Estimated by a model fitted to DFT

According to ML-HSE06 hybrid DFT, Zr on Hf's site next to interstitial Cu in HfO2 (Pca21) (remark: shallow levels aren't counted) has a (-/2-) thermodynamic transition level below the conduction band edge of 0.47 eV. At the estimated HSE06 hybrid DFT level, the complex formed by a cobalt interstitial defect and a hydrogen interstitial defect (Co_i–H_i) in monoclinic Ga2O3 (remark: shallow levels aren't counted) shows a (3+/2+) thermodynamic transition level below the conduction band edge of 2.1 eV. At the ML-HSE06 hybrid DFT level, the complex formed by a nitrogen-on-carbon substitution and a fluorine interstitial defect (N_C–F_i) in zinc-blende SiC (remark: shallow levels aren't counted) shows a (2+/0) thermodynamic transition level below the conduction band edge of 1.95 eV. According to ML-estimated HSE06 hybrid DFT, the complex formed by an iron-on-aluminum substitution and a titanium-on-aluminum substitution (FeAl–TiAl) in α-Al2O3 (R-3c, #167) (remark: shallow levels aren't counted) has a (-/2-) thermodynamic transition level below the conduction band edge of 1.36 eV. At the ML-estimated HSE06 hybrid DFT level, the complex formed by an indium-on-titanium substitution and a scandium-on-titanium substitution (InTi–ScTi) in anatase (TiO2) (remark: shallow levels aren't counted) shows a (0/2-) thermodynamic transition level below the conduction band edge of 2.55 eV. According to ML-estimated HSE06 hybrid DFT, the complex formed by a copper interstitial defect and an iron interstitial defect (Cu_i–Fe_i) in GaN (remark: shallow levels aren't counted) has a (2+/+) thermodynamic transition level below the conduction band edge of 1.08 eV.